# Values estimated by a neural network for known or invented materials (not calculations)

OsAg on an a-HfSiO4 substrate was studied in ML-DFT-r2SCAN (remark: a learned potential made the glass), where its work per unit area to separate the interface without relaxation equals 0.40 J/m2.

amorphous Y0.6Nb0.22La0.18O1.72 was studied in ML-r²SCAN+rVV10 (remark: a learned potential made the glass), where its mass density ρm equals 5.38 g/cm^3.

Within ML-DFT-r2SCAN, Nb4ZnSnN2 [P-6m2, no. 187] is found to have a Drude plasma frequency of 3.94 eV.

Within ML-DFT-r2SCAN, crystalline Al3Tc on an a-ZrO2 substrate (remark: a learned potential made the glass) is found to have a work per unit area to separate the interface without relaxation of 2.23 J/m2.

Zr2Rh on Si(001), with segregated Mg was studied in ML-DFT-r2SCAN, where its interfacial energy equals -0.30 J/m2.

Ta2IrB2 [P6/m, no. 175] was studied in ML-DFT-PBEsol, where its shear modulus G equals 147 GPa.

amorphous Ge23Sb6Te71 was studied in ML-r²SCAN+rVV10 (remark: a learned potential made the glass), where its mass density ρm equals 5.51 g/cm^3.

Within an ML model of a dielectric-dependent hybrid with spin–orbit coupling, the junction between β-In0.5Ga1.5O3 and β-Ga2O3 (substrate: β-Ga2O3(001)) (remark: this method failed a lab check) is found to have a valence band offset of β-In0.5Ga1.5O3 with respect to β-Ga2O3 of 0.11 eV.

Na2Al3InTe7 [Ibam, no. 72] was studied in ML-r²SCAN+rVV10 (remark: without LO-TO splitting), where its highest phonon wavenumber at q = 0 (without LO–TO splitting) equals 357 1/cm.

Y14Mn6Ni3B9 [C2/m] was studied in ML-DFT-r2SCAN, where its formation energy from the elements equals -0.32 eV/atom.

Within ML-DFT-r2SCAN, the platinum–cobalt anti-site defect pair in CoPt8 [I4/mmm, no. 139] (charge: 0) is found to have a ΔE for site exchange of a nearby atom pair of 0.27 eV.

amorphous Se62Si19Te19 was studied in ML-r²SCAN+rVV10 (remark: a learned potential made the glass), where its mass density ρm equals 4.07 g/cm^3.